Surrogate-model predictions

Crystal & Symmetry & Case & Method & Result \\
\hline
AlAs & F-43m & Ar migration by the interstitial mechanism, zinc-blende, charge 0 & ML-predicted r2SCAN & activation energy for migration 1.13 eV \\
Sc2O3 & Ia-3 & interstitial beryllium diffusion, bixbyite, charge +2 & ML-predicted r2SCAN & long-range migration barrier 1.81 eV \\
GeO2 & - & Co interstitial in charge state +3, α-quartz & ML-r2SCAN & diffusion barrier 0.44 eV \\
LiTaO3 & R3c & N on interstitial sites in charge state -1, rhombohedral & ML-HSE06 & hopping barrier for long-range diffusion 1.01 eV \\
HfO2 & P21/c & migration of interstitial N, monoclinic, charge +3 & ML-estimated HSE06 & long-range migration barrier 1.87 eV \\
CdTe & F-43m & Mn hopping via vacancies, zinc-blende, on Cd's site, paired with a vacancy of Cd, charge +1 & ML-predicted r2SCAN & rate-limiting migration barrier 1.4 eV \\
GaP & F-43m & F_int(+1), zinc-blende & ML-r2SCAN & migration energy 1.71 eV \\
SiC & P63mc & interstitial Ca diffusion, 4H, charge +2 & surrogate r2SCAN & migration barrier 2.38 eV \\
ZnO & P63mc & As migration by the interstitial mechanism, wurtzite, charge +5 & ML-r2SCAN & migration energy 1.98 eV \\
ZrO2 & P42/nmc & interstitial S atoms in charge state -2, tetragonal & ML-estimated r2SCAN & hopping barrier for long-range diffusion 1.19 eV \\
InGaZnO4 & - & interstitial B atoms, q = +1, ordered crystalline & ML-r2SCAN & kinetic barrier to long-range diffusion 1.33 eV \\
Ge & Fd-3m & Ag_Ge bound to a nearest-neighbour Ge vacancy [+1], diamond-cubic & ML-predicted HSE06 & energy barrier for diffusion (excluding formation) 0.9 eV \\